# Machine-learning estimates for possibly hypothetical materials (not first-principles results)

crystal & space group & system & theory & remark & result \\
\hline
junction between La$_{0.5}$Bi$_{0.5}$Al$_{0.75}$Sc$_{0.25}$O$_{3}$ and SrZr$_{x}$Ti$_{1-x}$O$_{3}$ (x = 0.75) grown on LaSc$_{0.25}$In$_{0.75}$O$_{3}$(001) & - & - & an ML model of a dielectric-dependent hybrid+SOC & this method failed a lab check & CBM of the second layer relative to the first layer 0.2 eV \\
FeAlBO$_{4}$ & Pnma & - & ML-r²SCAN+U & - & G-modulus 91 GPa \\
ZrNb4Ru5 & P4/mmm & - & ML-r2SCAN & without LO-TO splitting & highest-frequency Γ mode without LO–TO splitting 234 cm-1 \\
TlMnZrS$_{3}$ & Cmcm & - & ML-rev-vdW-DF2 & - & predicted VBM–CBM gap 0.0 eV \\
germanium-arsenic-tellurium glass (15 at.% Ge, 15 at.% As and 70 at.% Te) & - & - & ML-r²SCAN+rVV10 & a learned potential made the glass & density 5.4 g cm⁻³ \\
BaLaGa$_{3}$O$_{7}$ & Cmm2 & $\mathrm{V_{Ga}}$ & ML-HSE06 & further charges may be stable & (+/0) defect level above the top of the valence band 1.9 eV \\
Y$_{3}$Nb$_{12}$Al$_{3}$Ge$_{3}$Sb$_{7}$ & Cmc2$_{1}$ & - & ML-PBEsol+SOC & - & bulk resistivity at room temperature 90 μΩ cm \\
Ga$_{5}$As$_{3}$S$_{3}$ & Pmm2 & - & ML-r²SCAN+rVV10 & - & G-modulus 32 GPa \\
junction between Al$_{x}$Ga$_{1-x}$Sb (x = 0.875) and InP grown on InAs(001) & - & - & ML-HSE06+SOC & this method failed a lab check & VBM of the first layer relative to the second layer 0.6 eV \\
SrBeSi & Pnma & (101) surface, from the bulk band edges & ML-HSE06 & - & ionisation energy 2.6 eV \\
B:H glass (55 at.% B and 45 at.% H, ρ = 2.911 g/cm³) & - & - & ML-r²SCAN+rVV10 & a learned potential made the glass & Young's modulus (Y) 527 GPa \\
CaHfO$_{3}$ (0001) surface & R$\bar{3}$c & from the bulk band edges & ML-HSE06 & - & ionisation energy 6.1 eV \\
GeSe$_{2}$ & Fdd2 & $\mathrm{Sb_{Ge}}$, growth conditions most conducive to defect formation & ML-r²SCAN+rVV10 with HSE06 band edges & further charges may be stable & defect formation enthalpy with the Fermi energy at midgap 1.0 eV \\
fcc Au (111) with a cubic CdSe (110) overlayer & - & - & ML-r²SCAN+rVV10 & this method failed a lab check & W$_{sep}$ 1.0 J/m^2 \\
SrP2O6 & C2/c & neutral P vacancy, P-rich & ML-r2SCAN & - & E$_{form}$ 10.8 eV \\
cubic CoSi$_{2}$ (111)/orthorhombic BaZnOS (010) interface & - & - & ML-r²SCAN+rVV10 with HSE06 band edges & this method failed a lab check & Φ$_{Bn}$ 0.9 eV \\
Ca$_{3}$Mg(SO$_{4}$)$_{2}$(OH)$_{6}$·3H$_{2}$O & P6$_{3}$/mmc & - & ML-HSE06 & - & high-frequency dielectric constant 2.4 \\
Ru$_{3}$Pt gate electrode on a-ZrO$_{2}$, with 2 O/nm² at the interface & - & - & ML-r2SCAN & a learned potential made the glass; this method failed a lab check & effective work function 4.9 eV \\
Li$_{2}$W$_{2}$O$_{5}$ (100) surface & P2$_{1}$/c & - & ML-r2SCAN & - & E$_{surf}$ 0.7 J/m^2 \\
Sr(FO$_{3}$)$_{2}$·H$_{2}$O & C2/c & - & ML-r2SCAN & - & hole effective mass m$_{p}$* 14 m_0 \\
Sc$_{4}$Mg$_{5}$Zr & P4/mmm & - & ML-r²SCAN, from the Fermi surface & - & average Drude plasma frequency 2.9 eV \\
Y$_{3}$CuTeS$_{4}$ (3$\bar{1}$$\bar{2}$4) surface & R3 & - & ML-RPBE & - & ΔE$_{ads}$(OH) at the RPBE level -0.2 eV \\
Nb7Cu3Os2O18 & P212121 & - & ML-HSE06 & - & predicted VBM–CBM gap 1.3 eV \\
NdAgO$_{4}$ & C2/c & - & ML-r²SCAN+rVV10 & - & bulk modulus B$_{0}$ 121 GPa \\